Rough figures, taken from calculations and perturbed at random.

Note on the Ti-Ga pair (Ti$_{Zr}$–Ga$_{Zr}$) in monoclinic ZrO$_{2}$ (remark: the host may rearrange around Ga_Zr–Ti_Zr(+1); the host may rearrange around Ga_Zr–Ti_Zr(+2)): (+2/+1) charge transition level above the VBM with approximate PBE0 is about 1.04 eV.
Question: For bismuth occupying the arsenic site at the boundary between the Al$_{0.5}$Ga$_{0.5}$As layer and the underlying GaAs(001) (1.56×10¹⁴ atoms/cm²), what is the impurity segregation energy (interface minus bulk GaAs) in approximate r2SCAN meta-GGA? Answer: about -0.01 eV.
Entry for a solid solution of iron in platinum at a temperature of 650 K: approximate r2SCAN meta-GGA solute segregation energy at the strongest trapping site = about -0.20 eV.
For the Cu-N pair (Cu$_{i}$–N$_{O}$) in corundum (Al$_{2}$O$_{3}$), the E$_{bind}$ (energy released on pairing) for neutral defects at the approximate HSE06 hybrid DFT level of theory is about 5.9 eV.
Within approximate r2SCAN+rVV10 with HSE06 band edges, the valence band lineup (InAs measured from Cu$_{2}$CdSnTe$_{4}$) for F$\bar{4}$3m InAs(100)/I$\bar{4}$2m Cu$_{2}$CdSnTe$_{4}$(001) comes to 0.7 eV.
